{"formula": "CdTe", "sg": "P63mc", "xc": "ML-r²SCAN", "isotopically pure average lattice thermal conductivity at 300 K (r2SCAN, BTE) [W/m-K]": 4.5}
{"formula": "La₆Sb₄O₁₂Se₃", "sg": "Fd3̄m, #227", "case": "at 300 K", "xc": "ML-r²SCAN", "isotopically pure κph [W/m-K]": 1.71}
{"formula": "lithium manganese oxide (Li₂MnO₃)", "sg": "Cm, #8", "xc": "ML-r²SCAN", "isotopically pure average lattice thermal conductivity at 300 K (r2SCAN, BTE) [W/m-K]": 13.8}
{"formula": "SrCd₃Cu₂Sn₃O₁₂", "sg": "P1̄, #2", "case": "temperature: 300", "xc": "ML-r²SCAN", "isotopically pure average lattice thermal conductivity at 300 K (r2SCAN, BTE) [W/m-K]": 3.21}